Ca6Si2ON (Fm-3m) by ML-r²SCAN+rVV10 => Fermi velocity v_F (rms) 3.43 ×10⁵ m/s
orthorhombic AlSc2Ca (Immm, No. 71) by ML-DFT (r2SCAN) => Fermi velocity v_F (rms) 2.95 ×10⁵ m/s
Pd14AgRh (Amm2) by ML-DFT (r2SCAN) => Fermi velocity v_F (rms) 3.28 ×10⁵ m/s
hexagonal Zn3Mn2NiY3 (P-62m, No. 189) by ML-DFT (r2SCAN) => Fermi velocity v_F (rms) 3.00 ×10⁵ m/s
tetragonal Al2ZnNi15BAu2 (P-4m2, No. 115) by ML-DFT (r2SCAN) => Fermi velocity v_F (rms) 2.72 ×10⁵ m/s
orthorhombic Pd3La2Si4 (Fmmm, No. 69) by ML-DFT (r2SCAN) => Fermi velocity v_F (rms) 4.69 ×10⁵ m/s
Y4GaSbS2 (P2/m) by ML-r²SCAN+rVV10 => Fermi velocity v_F (rms) 5.12 ×10⁵ m/s
hexagonal Mn21Y2La4B9 (P6/mmm, No. 191) by ML-DFT (r2SCAN) => Fermi velocity v_F (rms) 1.75 ×10⁵ m/s